CdTe0.3125S0.6875–AlSb heterointerface, pseudomorphic on In0.5625Ga0.4375As(001)
functional: ML-HSE06 + SOC
remark: this method failed a lab check
valence band step from AlSb to CdS0.6875Te0.3125: -1.1 eV

Ge0.4375Si0.5625–Ge heterointerface, pseudomorphic on Si0.75Ge0.25(001)
functional: ML-HSE06 + SOC
remark: this method failed a lab check
valence band step from Ge to Si0.5625Ge0.4375: -0.6 eV

Ga0.125In0.875As–AlSb heterointerface, pseudomorphic on InAs0.0625P0.9375(001)
functional: ML-HSE06 + SOC
remark: this method failed a lab check
valence band step from AlSb to In0.875Ga0.125As: -0.4 eV

Cd0.5625Zn0.4375Se–Mg0.5Zn0.5Se heterointerface, pseudomorphic on GaAs(001)
functional: ML-HSE06 + SOC
remark: this method failed a lab check
valence band step from Zn0.5Mg0.5Se to Zn0.4375Cd0.5625Se: 0.5 eV

Cd0.5Zn0.5Se–Ge0.875Si0.125 heterointerface, pseudomorphic on InP(001)
functional: ML-HSE06 + SOC
remark: this method failed a lab check
valence band step from Si0.125Ge0.875 to Zn0.5Cd0.5Se: -1.4 eV

AlSb0.4375As0.5625–In0.25Al0.1875Ga0.5625Sb heterointerface, pseudomorphic on InP(001)
functional: ML-HSE06 + SOC
remark: this method failed a lab check
valence band step from In0.25Al0.1875Ga0.5625Sb to AlAs0.5625Sb0.4375: -1.0 eV

In0.5Al0.0625Ga0.4375As–Mg0.9375Zn0.0625S heterointerface, pseudomorphic on GaAs(001)
functional: ML-HSE06 + SOC
remark: this method failed a lab check
valence band step from Zn0.0625Mg0.9375S to In0.5Al0.0625Ga0.4375As: 2.5 eV

Ge0.375Si0.625–Ge0.84375Si0.15625 heterointerface, pseudomorphic on Si0.75Ge0.25(001)
functional: ML-HSE06 + SOC
remark: this method failed a lab check
valence band step from Si0.15625Ge0.84375 to Si0.625Ge0.375: -0.5 eV

Ga0.375In0.625P–Ge0.875Si0.125 heterointerface, pseudomorphic on InP(001)
functional: ML-HSE06 + SOC
remark: this method failed a lab check
valence band step from Si0.125Ge0.875 to In0.625Ga0.375P: -0.9 eV

GaSb0.1875As0.8125–Al0.1875Ga0.8125As0.25P0.75 heterointerface, pseudomorphic on Ge(110)
functional: ML-HSE06 + SOC
remark: this method failed a lab check
valence band step from Al0.1875Ga0.8125As0.25P0.75 to GaAs0.8125Sb0.1875: 0.7 eV

In0.75Ga0.25As0.5P0.5–Al0.3125Ga0.6875As0.9375Sb0.0625 heterointerface, pseudomorphic on AlAs0.875Sb0.125(001)
functional: ML-HSE06 + SOC
remark: this method failed a lab check
valence band step from Al0.3125Ga0.6875As0.9375Sb0.0625 to In0.75Ga0.25As0.5P0.5: 0.0 eV

In0.0625Al0.9375As0.3125Sb0.6875–Al0.8125Ga0.1875As0.25Sb0.75 heterointerface, pseudomorphic on InSb(001)
functional: ML-HSE06 + SOC
remark: this method failed a lab check
valence band step from Al0.8125Ga0.1875As0.25Sb0.75 to In0.0625Al0.9375As0.3125Sb0.6875: -0.1 eV

In0.3125Ga0.6875As0.5625Sb0.4375–GaAs heterointerface, pseudomorphic on In0.25Al0.75As(001)
functional: ML-HSE06 + SOC
remark: this method failed a lab check
valence band step from GaAs to In0.3125Ga0.6875As0.5625Sb0.4375: 0.5 eV

Ga0.6875In0.3125P–Al0.5625In0.4375As heterointerface, pseudomorphic on GaAs(110)
functional: ML-HSE06 + SOC
remark: this method failed a lab check
valence band step from In0.4375Al0.5625As to In0.3125Ga0.6875P: -0.3 eV

Al0.25In0.75As–InSb0.125As0.875 heterointerface, pseudomorphic on GaAs0.125Sb0.875(001)
functional: ML-HSE06 + SOC
remark: this method failed a lab check
valence band step from InAs0.875Sb0.125 to In0.75Al0.25As: -0.3 eV

ZnTe–Zn0.5Cd0.3125Mg0.1875Te heterointerface, pseudomorphic on GaSb(110)
functional: ML-HSE06 + SOC
remark: this method failed a lab check
valence band step from Zn0.5Cd0.3125Mg0.1875Te to ZnTe: 0.0 eV

Ge–Si0.71875Ge0.21875Sn0.0625 heterointerface, pseudomorphic on GaAs(001)
functional: ML-HSE06 + SOC
remark: this method failed a lab check
valence band step from Si0.71875Ge0.21875Sn0.0625 to Ge: 0.4 eV

Al0.875In0.125As–In0.125Al0.625Ga0.25As0.3125Sb0.6875 heterointerface, pseudomorphic on GaAs(001)
functional: ML-HSE06 + SOC
remark: this method failed a lab check
valence band step from In0.125Al0.625Ga0.25As0.3125Sb0.6875 to In0.125Al0.875As: -1.1 eV

GaSb0.5As0.5–Zn0.375Cd0.1875Mg0.4375S0.6875Se0.3125 heterointerface, pseudomorphic on InP(001)
functional: ML-HSE06 + SOC
remark: this method failed a lab check
valence band step from Zn0.375Cd0.1875Mg0.4375S0.6875Se0.3125 to GaAs0.5Sb0.5: 1.9 eV

In0.125Ga0.875As0.125Sb0.875–Ga0.875In0.125P heterointerface, pseudomorphic on GaSb(001)
functional: ML-HSE06 + SOC
remark: this method failed a lab check
valence band step from In0.125Ga0.875P to In0.125Ga0.875As0.125Sb0.875: 0.4 eV

In0.3125Ga0.6875Sb/In0.4375Al0.125Ga0.4375As0.75Sb0.25 on GaSb(001)
functional: ML-HSE06 + SOC
remark: this method failed a lab check
valence band step from In0.4375Al0.125Ga0.4375As0.75Sb0.25 to In0.3125Ga0.6875Sb: 0.4 eV

Al0.0625Ga0.9375N/Cd0.25Zn0.75O on Mg0.3125Zn0.6875O(0001)
functional: ML-HSE06 + SOC
remark: this method failed a lab check
valence band step from Cd0.25Zn0.75O to Al0.0625Ga0.9375N: -0.2 eV

In0.5Al0.125Ga0.375As0.125Sb0.875/In0.875Al0.125As0.125Sb0.875 on In0.5Al0.125Ga0.375As0.125Sb0.875(001)
functional: ML-HSE06 + SOC
remark: this method failed a lab check
valence band step from In0.875Al0.125As0.125Sb0.875 to In0.5Al0.125Ga0.375As0.125Sb0.875: -0.1 eV

Si/Si0.40625Ge0.59375 on Ge(110)
functional: ML-HSE06 + SOC
remark: this method failed a lab check
valence band step from Si0.40625Ge0.59375 to Si: -0.3 eV